Crystal & Symmetry & Case & Method & Remark & Result \\
\hline
non-crystalline Ge$_{13}$Sb$_{11}$Te$_{58}$Se$_{18}$ & - & - & an ML model of a learned potential & - & volumetric mass density 5.3 g/cc \\
bilayer LuBr(OH)2 (group 62) & - & - & ML-r²SCAN+rVV10 & this method failed a lab check & W$_{sep}$ 0.75 J m⁻² \\
MgNiBeSn & No. 216 & - & ML-r²SCAN & - & enthalpy of formation 0.0 eV/atom \\
LiHf$_2$Al$_3$ & No. 166 & neutral aluminum monovacancy (V$_\text{Al}$), Al-rich & ML-r²SCAN & - & defect formation enthalpy ΔH$_f$ 2.7 eV \\
non-crystalline Ga$_7$Si$_{32}$Se$_{61}$ & - & - & ML-r²SCAN+rVV10 & a learned potential made the glass & Young modulus 19 GPa \\
KSr$_4$CeCd$_4$P$_7$ & No. 160 & - & ML-r²SCAN & - & modulus of rigidity (G) 32 GPa \\
BaCaZnBiSbO$_8$ & No. 2 & - & ML-r²SCAN & - & isotopically pure average lattice thermal conductivity at 300 K (r2SCAN, BTE) 2.2 W/mK \\
GaAs/In0.25Al0.75As0.375P0.625 on AlP(110) & - & - & ML-HSE06+SOC & this method failed a lab check & valence band lineup (GaAs measured from In$_{0.25}$Al$_{0.75}$As$_{0.375}$P$_{0.625}$) 0.7 eV \\
La$_6$CuSe$_5$(010) surface & No. 12 & - & ML-r²SCAN+rVV10 & - & electron work function 2.6 eV \\
LiPu$_3$Tl$_9$AgS$_{10}$(1$\bar{1}$0) surface & No. 1 & - & an ML model of the study of adsorption in HSE06 (starting from r²SCAN's structures) & - & ΔE_H* (HSE06) 0.3 eV \\
Ag$_2$CdSnSe$_2$S$_2$ & No. 42 & cadmium-site sodium (Na$_\text{Cd}$), in the growth that favours it most & ML-r²SCAN+rVV10 with HSE06 band edges & further charges may be stable & defect formation energy with E$_F$ halfway between the VBM and CBM 0.6 eV \\
MgAl$_4$ & No. 62 & Mg$_\text{i}$ migration, path: the easiest & ML-HSE06 on a learned potential's paths & - & migration barrier 0.2 eV \\